Estimates for ideal, clean interfaces

film of Cd(0001) on PtSi(011) by surrogate r2SCAN+rVV10 -> separation work 1.5 J/m2
film of Bi(0001) on CdAs$_{2}$(100) by surrogate r2SCAN+rVV10 (remark: this method failed a lab check: work of separation) -> separation work 0.6 J/m2
film of KMgF$_{3}$(100) on SrHCl(001) by surrogate r2SCAN+rVV10 -> separation work 0.5 J/m2
Cd(0001) coating on TiB(101) (FeB type) by surrogate r2SCAN+rVV10 (remark: this method has passed no lab check, and failed one on pairs that react) -> ideal work of separation (W$_{sep}$) 2.1 J/m2
Ce(001) coating on Ti-terminated Ti$_{2}$SC(0001) (211 MAX type) by surrogate r2SCAN+rVV10 (remark: this method has passed no lab check, and failed one on pairs that react) -> ideal work of separation (W$_{sep}$) 2.8 J/m2
Re(0001) coating on BaSO$_{4}$(100) (baryte type) by surrogate r2SCAN+rVV10 (remark: this method failed a lab check: a work of adhesion's change between two substrates) -> ideal work of separation (W$_{sep}$) 0.7 J/m2
R-3c Ti2O3(0001) on R-3m CdCl2(0001) by surrogate r2SCAN+rVV10 (remark: this method failed a lab check: work of separation) -> separation work 0.7 J/m2
Cmcm HfSi2(010) on P42/nmc ZrO2(101) by surrogate r2SCAN+rVV10 (remark: this method failed a lab check: work of separation) -> separation work 1.6 J/m2
film of β-W(111) on Bi$_{2}$Ru$_{2}$O$_{7}$(111) by surrogate r2SCAN+rVV10 -> separation work 4.3 J/m2
film of KTaO$_{3}$(100) on MgIn$_{2}$S$_{4}$(100) by surrogate r2SCAN+rVV10 -> separation work 0.9 J/m2
film of MoSi$_{2}$(110) on RbTmS$_{2}$(10$\bar{1}$4) by surrogate r2SCAN+rVV10 (remark: this method failed a lab check: work of separation) -> separation work 1.1 J/m2
Zn(0001) coating on BaO-terminated BaZrO$_{3}$(001) (cubic perovskite type) by surrogate r2SCAN+rVV10 (remark: this method failed a lab check: a work of adhesion's change between two substrates) -> ideal work of separation (W$_{sep}$) 0.8 J/m2
film of Cu$_{3}$Sn(021) on Cr(100) by surrogate r2SCAN+rVV10 -> separation work 2.7 J/m2
P63/mmc AuSn(10-11) on P4132 Ta3Al2C(100) by surrogate r2SCAN+rVV10 -> separation work 2.8 J/m2
film of SrBr$_{2}$(001) on Bi$_{2}$S$_{3}$(100) by surrogate r2SCAN+rVV10 -> separation work 0.4 J/m2
Pm-3m NdHg(111) on Fm-3m Cu(111) by surrogate r2SCAN+rVV10 -> separation work 2.2 J/m2
Sb(0001) coating on C(110) (diamond structure) by surrogate r2SCAN+rVV10 (remark: this method failed its lab check) -> ideal work of separation (W$_{sep}$) 1.8 J/m2
film of TiH$_{2}$(112) on ScGe$_{2}$(001) by surrogate r2SCAN+rVV10 -> separation work 1.9 J/m2
Im-3m Li(110) on P21/m Ta2Se3(10-1) by surrogate r2SCAN+rVV10 -> separation work 1.5 J/m2
film of ZrB$_{12}$(110) on Ti$_{2}$AlN(0001) by surrogate r2SCAN+rVV10 -> separation work 5.6 J/m2
film of TaN(11$\bar{2}$0) [P$\bar{6}$m2] on MnGa(001) by surrogate r2SCAN+rVV10 -> separation work 4 J/m2
film of TiAl(110) on MoGe$_{2}$(001) by surrogate r2SCAN+rVV10 -> separation work 3.2 J/m2
Imma MgB7(001) on P63/mmc MoSe2(0001) by surrogate r2SCAN+rVV10 -> separation work 0.5 J/m2
Fm-3m Rh(110) on P3221 SiO2(10-10) by surrogate r2SCAN+rVV10 (remark: this method failed a lab check: work of separation) -> separation work 2.5 J/m2